These calculated values have been blurred a little, so none is exact

Formula; Symmetry; System; Method; Remark; Result
hafnium(IV) silicate (HfSiO4); I41/amd; F-P pair (FO–PSi); approximate HSE06; -; (2+/0) transition level above the valence band 3.78 eV
aluminium nitride (AlN); -; Y-Y pair (YAl–YAl); approximate HSE06; -; (+/0) donor level above the valence band 0.23 eV
monoclinic hafnium(IV) oxide; -; Mg-Cu pair (Mg_Hf–Cu_i); approximate HSE06; -; (0/-) acceptor level above the valence band 2.8 eV
cubic scandium sesquioxide; -; Mg-Si pair (MgSc–SiSc); approximate HSE06; -; (0/2-) transition level above the valence band 5.22 eV
rutile tin(IV) oxide; P42/mnm; In atom occupying a Sn lattice site (InSn); approximate HSE06; -; (+/0) donor level above the valence band 0.41 eV
alpha-aluminum(III) oxide; -; C-H pair (C_Al–H_i); approximate HSE06; "C_Al–H_i(-2) has rearranged away from the named sites; the host may rearrange around C_Al–H_i(-3)"; (2-/3-) triple acceptor level above the valence band 6.62 eV
h-boron nitride; -; Be-Mg pair (BeB–MgB); approximate HSE06; "Be_B–Mg_B(0) has rearranged away from the named sites; Be_B–Mg_B(-1) has rearranged away from the named sites"; (0/-) acceptor level above the valence band 1.98 eV
α-quartz SiO2; P3221; Ge on Si's site next to interstitial H; approximate HSE06; -; (+/-) transition level above the valence band 4.8 eV